Surrogate-model predictions for materials that may not exist (not calculations):

Calculations on a (40-1)-oriented RhAg2Ga8 surface (C2/m) with ML-DFT-r2SCAN yield a workfunction of 4.29 eV. With ML-DFT-r2SCAN, we obtain for MgSb2O5 (P-1) a bulk modulus K of 84 GPa. Calculations on the ML WSSe (Se side down)/TiN (100) interface with ML-r2SCAN+rVV10 with HSE06 band edges (remark: this method failed a lab check) yield an electron barrier height of 0.27 eV. Calculations on a Sb antisite on the Y site in K3Y3Sb4 (I-43d) with ML-r2SCAN with HSE06 band edges (remark: further charges may be stable) yield a charge-state transition level (1+/0) referenced to the VBM of 0.37 eV. With ML-r2SCAN+U on a learned potential's paths, we obtain for F migration by the vacancy mechanism in Na2NiAlF7 (Imma) (charge: -1, path: the easiest) a migration energy barrier of 0.27 eV. With ML-r2SCAN+rVV10, we obtain for Ca (001) on Al2O3 (0001) (corundum type) (remark: this method failed a lab check) a work of interfacial separation per unit area of 1.58 J/m2. With ML-DFT-r2SCAN, we obtain for amorphous boron phosphorus sodium titanium oxide (P/(B+P+Na+Ti) = 0.2, Na/(B+P+Na+Ti) = 0.06, Ti/(B+P+Na+Ti) = 0.04) (remark: a learned potential made the glass) a zero-frequency dielectric constant of 4.56. Calculations on a neutral P vacancy in Sc6PTe3Se2 (C2/m) (P-rich) with ML-DFT-r2SCAN yield a formation enthalpy of 4.35 eV. With an ML model of the study of adsorption in HSE06 (starting from r2SCAN's structures), we obtain for the (10-1) surface of CaFeP2O7 (P21/c) a ΔE_H* (HSE06) of 0.68 eV. Calculations on SrIn2O6 (P21) with ML-DFT-r2SCAN yield an electronic dielectric constant of 3.77. With ML-DFT-r2SCAN, we obtain for a (001)-oriented CsNbS5 surface (P21/c) an IP of 4.50 eV. Calculations on EuZnGaSi5As2 (P-3m1) with ML-DFT-r2SCAN yield an intraband plasma frequency of 1.04 eV. With ML-DFT-HSE06, we obtain for Cr incorporated on the Na sublattice in Cs2NaErCl6 (Fm-3m) (remark: further charges may be stable; 4f levels left out) a charge-state transition level (1+/0) referenced to the VBM of 4.21 eV. Calculations on Ba2CoRuGa6 (R-3m) with ML-DFT-r2SCAN yield an intraband plasma frequency of 2.02 eV. With ML-r2SCAN+rVV10, we obtain for a single Al ↔ S site swap in Al2S3 (R-3c) (charge: 0) a formation energy of a close antisite pair of 8.38 eV. Calculations on Nb4Ga metallic glass with ML-r2SCAN+rVV10 (remark: a learned potential made the glass) yield a Young's modulus (Y) of 121 GPa.